Estimated by a model fitted to DFT

the interface between Na(110) and WSi2(101) (molybdenum disilicide type) was studied in ML-predicted r2SCAN+rVV10 (remark: this method has passed no lab check, and failed one on pairs that react), where its separation work equals 1.57 J/m2.

a Mo2GaC(0001)/Ta6S(10-1) stack was studied in ML-predicted r2SCAN+rVV10, where its ideal work of separation (W_sep) equals 4.71 J/m2.

Within ML-predicted r2SCAN+rVV10, an IrSi(101)/Hf5Ge3(10-10) stack is found to have an ideal work of separation (W_sep) of 4.28 J/m2.

P-3m1 CaMg2Bi2(0001) on I-42d AgAlSe2(110) was studied in ML-predicted r2SCAN+rVV10, where its ideal work of separation (W_sep) equals 0.72 J/m2.

Within ML-predicted r2SCAN+rVV10, a SrHg(100)/Sn(100) stack is found to have an ideal work of separation (W_sep) of 1.52 J/m2.

Within ML-predicted r2SCAN+rVV10, a Cr(110)/trigonal GeO2(10-11) stack (remark: this method failed a lab check: work of separation) is found to have an ideal work of separation (W_sep) of 2.86 J/m2.

a CaMg2As2(0001)/RbSmSe2(0001) stack was studied in ML-predicted r2SCAN+rVV10, where its ideal work of separation (W_sep) equals 0.26 J/m2.

a MoSi2(110)/Cu(111) stack was studied in ML-predicted r2SCAN+rVV10, where its ideal work of separation (W_sep) equals 3.58 J/m2.

a LaGa2(0001)/LaZn(110) stack was studied in ML-predicted r2SCAN+rVV10, where its ideal work of separation (W_sep) equals 2.52 J/m2.

a TiSi2(001) [Cmcm]/Cd(10-10) stack was studied in ML-predicted r2SCAN+rVV10, where its ideal work of separation (W_sep) equals 1.51 J/m2.

a NaN3(11-20)/AlP(110) stack was studied in ML-predicted r2SCAN+rVV10, where its ideal work of separation (W_sep) equals 0.71 J/m2.

Within ML-predicted r2SCAN+rVV10, a CuAl2(211)/TmMg(100) stack is found to have an ideal work of separation (W_sep) of 2.86 J/m2.

Within ML-predicted r2SCAN+rVV10, Fd-3m Bi2Ru2O7(110) on Pm-3m TmTl(110) is found to have an ideal work of separation (W_sep) of 3.73 J/m2.

Within ML-predicted r2SCAN+rVV10, Im-3m Fe(100) on F-43m YPtSb(110) (remark: this method failed a lab check: work of separation) is found to have an ideal work of separation (W_sep) of 2.4 J/m2.

Within ML-predicted r2SCAN+rVV10, a La2BiO2(101)/NaInSe2(10-11) stack (remark: this method failed a lab check: work of separation) is found to have an ideal work of separation (W_sep) of 1.02 J/m2.

a TaP(001)/Pt(110) stack was studied in ML-predicted r2SCAN+rVV10, where its ideal work of separation (W_sep) equals 5.63 J/m2.